Surrogate-model predictions for real and hypothetical materials (not simulated directly).

| Compound | Symmetry | Method | Result |
|---|---|---|---|
| rhombohedral CuSnO3 | R3c, No. 161 | ML-DFT-r2SCAN | estimated direct gap Eg,dir with spin-orbit coupling included 0.9 eV |
| hexagonal Pt2InAg2 | P63/mmc, No. 194 | ML-DFT-r2SCAN | shear wave velocity 1.8 km/s |